At the ML-r2SCAN level, ordered Sn₀.₂₅Si₀.₇₅O₂ (P1̄, #2) shows a static dielectric constant of 5.26.